Throughout this document, values are a machine-learned model's estimates of what the named functional would produce, not calculations or measurements. Some random noise has been added.

Applied to the Zn(0001)/C-ended tungsten carbide-type WC(0001) interface after the addition of a sheet density of 1.4e15 N atoms per cm² (remark: this method has passed no lab check, and failed one on pairs that react), ML-estimated r2SCAN+rVV10 gives the separation energy per unit area (after relaxation, impurity kept on the side that minimizes the energy) as 1.7 J/m².
Note on Au at a site normally held by Ge paired with Y substituting for Ge at nearest-neighbour distance in SiGe (F-43m) (remark: all defects neutral): pair binding energy with ML-estimated HSE06 is 1.2 eV.
The table lists the ML-estimated HSE06 attachment energy (one extra neutral interstitial joining a neutral cluster, positive if bound) for the complex formed when W at an interstitial site joins a vacancy decorated with four Ga on adjacent substitutional sites in silicon as about 2.2 eV.
The predicted relaxed work of separation (impurity left on the energetically preferred surface) for the Al(001)/rock salt-type HfC(110) stack with P at an areal density of 4.4 nm^-2 between the layers (remark: not checked against measurements), using ML-estimated r2SCAN, is about 1.37 J/m².
With the ML-estimated r2SCAN functional, the energy of segregation (dopant at the optimal interface site minus dopant in the semiconductor) for substitutional B on the Si site at the interface between Hf5Ge3 (Mn5Si3 type) and Si(110) (remark: an idealized interface) works out to -1.7 eV.
With exchange and correlation described by ML-estimated r2SCAN+rVV10, the film-substrate work of separation (including relaxation, with the impurity remaining on the surface where it is more stable) for HfC(110) (rock salt structure) covered first with a sheet density of 6.0e14 S atoms per cm² and then with Al(111) (remark: this method has passed no lab check, and failed one on pairs that react) is 2.19 J/m².
What does ML-estimated HSE06 give for the pairwise binding energy of Ni substituting for Mo and one Nb atom adsorbed on the sheet on neighbouring sites in monolayer MoSe2 (remark: all defects neutral)? 4.15 eV.
With ML-estimated r2SCAN, the relaxed work of separation (impurity left on the energetically preferred surface) for an overlayer of Pt(111) on baddeleyite-type HfO2(001) with F at 0.20 monolayer coverage at the buried interface (remark: not checked against measurements) is 1.4 J/m2.
In the ML-estimated r2SCAN description of As occupying one Si site at an interface site in the TiB2/Si(111) stack (remark: an idealized interface), the energy of segregation (dopant at the optimal interface site minus dopant in the semiconductor) is -1.4 eV.
We consider an interface holding F impurities at 1.2e15 cm⁻² between CuAu(101) and Ru-ended caesium chloride-type RuSi(111) (remark: this method has passed no lab check, and failed one on pairs that react), for which the ML-estimated r2SCAN+rVV10 relaxed adhesion energy (work per area to split the interface, minimized over which surface keeps the impurity) is about 0.64 J/m².
What does ML-estimated r2SCAN+rVV10 give for the work of adhesion (energy per area to part the interface into relaxed surfaces, leaving the impurity where the energy is lower) of the Pt(001)/scheelite-type SrMoO4(112) interface after the addition of Cl at 0.69 monolayer coverage (remark: this method failed a lab check: a work of adhesion's change between two substrates)? about 0.6 J/m².
ML-estimated HSE06 | silicon containing a single Cd atom replacing Si and the F_i defect as nearest neighbours | binding energy (drop in energy from two distant neutral defects to one neutral pair) | about 1.9 eV
For a defect pair in BeO with Sb at a site normally held by Be next to an extra vanadium atom between lattice sites, the binding energy (cost of moving the two defects far apart, all species neutral) at the ML-estimated HSE06 level of theory is -0.5 eV.
The value we adopt for the ML-estimated r2SCAN+rVV10 relaxed separation work of an interface holding 5.8 F atoms per square nanometre between CuPd(110) and delafossite-type PdCoO2(01-12) (remark: this method has passed no lab check, and failed one on pairs that react) is 1.4 J/m².
Turning to interstitial O at the buried interface of Hf-covered Ge(001) (remark: an idealized interface), the ML-estimated r2SCAN segregation energy (best interface site versus semiconductor bulk, negative values favour pile-up) amounts to about -2.8 eV.
In ML-estimated HSE06, the pairing energy (isolated neutral defects minus neutral pair, positive if bound) associated with vanadium substituting for Si in the first coordination shell of an extra S atom between lattice sites in silicon is about 1.7 eV.
